# Machine-learning estimates for materials that may not exist

Compound  Theory  Predicted second layer's gap [eV]
junction between In$_{0.1875}$Al$_{0.8125}$Sb and Al$_{0.375}$Ga$_{0.625}$Sb grown on In$_{0.25}$Al$_{0.75}$Sb(001)  ML-HSE06 + SOC  0.77